Surrogate-model predictions

## BaCu4S3 (010) on top of CeO2 (111)
ML-r2SCAN+rVV10 results
work of separation (WoS): 0.62 J/m²

## P63/mmc Sr(10-11) on Fm-3m KF(100)
ML-r2SCAN+rVV10 results
remark: this method failed a lab check: work of separation
work of separation (WoS): 0.27 J/m²

## LaMg2 (100) on top of TiAl3 (001)
ML-r2SCAN+rVV10 results
work of separation (WoS): 2.31 J/m²

## Hf2N2S (01-11) on top of hexagonal CdS (11-20)
ML-r2SCAN+rVV10 results
work of separation (WoS): 0.44 J/m²